# Values estimated by a neural network for known or invented materials

formula	functional	remark	ideal work of separation [J/m2]
Fm-3m NaBr(100) on Ia-3 Sc2O3(100)	ML-r2SCAN+rVV10	this method failed a lab check	0.8
I4/mcm CuAl2(110) on Fd-3m LiGa(111)	ML-r2SCAN+rVV10	this method failed a lab check	1.4
TiC(100) [Fm-3m] covered by Ir3Ge7(100) [Im-3m]	ML-r2SCAN+rVV10	this method failed a lab check	2.0
I-42d CuBSe2(103) on Immm Rb2PtS2(001)	ML-r2SCAN+rVV10	this method failed a lab check	0.4
Zn2PN3(100) [Cmc21] covered by TlAgTe(101) [Pnma]	ML-r2SCAN+rVV10	this method failed a lab check	0.7
W(100) [Im-3m] covered by As(0001) [R-3m], lattice match 2	ML-r2SCAN+rVV10	this method failed a lab check	3.4
I-4 Zr3Te(100) on P-4m2 InGaP2(001) [zincblende (100)], fit 2	ML-r2SCAN+rVV10	this method failed a lab check	2.7
Im-3m Na(110) on I-42d CuInS2(101)	ML-r2SCAN+rVV10	this method failed a lab check	1.3
C2/c Y2SiO5(11-1) on P-3m1 Ge2Sb2Te5(0001)	ML-r2SCAN+rVV10	this method failed a lab check	0.4
HfZrO4(001) [P21] [ferroelectric hafnia (100)] covered by LaPb3(100) [Pm-3m]	ML-r2SCAN+rVV10	this method failed a lab check	1.4
P63/mmc K3P(10-10) on P-6m2 WC(10-11)	ML-r2SCAN+rVV10	this method failed a lab check	1.4
Pb2OClF(001) [Cmme] covered by Au(110) [Fm-3m], lattice match 2	ML-r2SCAN+rVV10	this method failed a lab check	0.7
ScNiBi(110) [F-43m] covered by Ho(10-10) [P63/mmc]	ML-r2SCAN+rVV10	this method failed a lab check	2.3
HfB2(10-11) [P6/mmm] covered by HfS3(001) [P21/m]	ML-r2SCAN+rVV10	this method failed a lab check	1.3
NiS(11-20) [R3m] covered by Sc2Se3(001) [Fddd]	ML-r2SCAN+rVV10	this method failed a lab check	0.7
Se(10-10) [P3121] covered by InP(100) [F-43m]	ML-r2SCAN+rVV10	this method failed a lab check	1.0
WC(10-10) [P-6m2] covered by Rb2S5(001) [P212121], lattice match 2	ML-r2SCAN+rVV10	this method failed a lab check	1.0
Al2O3(0001) [R-3c] covered by NbRu(110) [P4/mmm]	ML-r2SCAN+rVV10	this method failed a lab check	2.1
RbO(011) [Immm] covered by YGa2(0001) [P6/mmm]	ML-r2SCAN+rVV10	this method failed a lab check	0.8
I4/mcm V5Si3(100) on Pnma PtGe(001)	ML-r2SCAN+rVV10	this method failed a lab check	3.7
BeS(100) [F-43m] covered by ZrW2(111) [Fd-3m]	ML-r2SCAN+rVV10	this method failed a lab check	2.8
TiC(100) [Fm-3m] covered by Bi2O2S(021) [Pnnm], lattice match 2	ML-r2SCAN+rVV10	this method failed a lab check	0.8
SrSiO3(11-1) [C2/c] covered by ZnO(10-10) [P63mc]	ML-r2SCAN+rVV10	this method failed a lab check	1.0
TlF3(010) [Pnma] covered by ZnV2O6(10-1) [C2/m]	ML-r2SCAN+rVV10	this method failed a lab check	0.9
ZrS3(001) [P21/m] covered by TiN(100) [Fm-3m]	ML-r2SCAN+rVV10	this method failed a lab check	1.0
TaB2(10-12) [P6/mmm] covered by V3Sb(100) [Pm-3n]	ML-r2SCAN+rVV10	this method failed a lab check	4.3
R-3m NaLuS2(10-14) on Pm-3m CaTiO3(100)	ML-r2SCAN+rVV10	this method failed a lab check	1.6
Co2MnSi(110) [Fm-3m] covered by Ga2AsP(100) [P-4m2] [zincblende (110)]	ML-r2SCAN+rVV10	this method failed a lab check	2.6
BaF2(110) [Fm-3m] covered by HfSiS(001) [P4/nmm], lattice match 2	ML-r2SCAN+rVV10	this method failed a lab check	0.3
Li3TaO4(010) [C2/c] covered by HfH2(112) [I4/mmm]	ML-r2SCAN+rVV10	this method failed a lab check	1.4
RbDyS2(0001) [R-3m] covered by AlInP2(100) [P-4m2] [zincblende (110)]	ML-r2SCAN+rVV10	this method failed a lab check	0.2
Pm-3m Ca3SnO(100) on Fm-3m SrTe(100)	ML-r2SCAN+rVV10	this method failed a lab check	0.7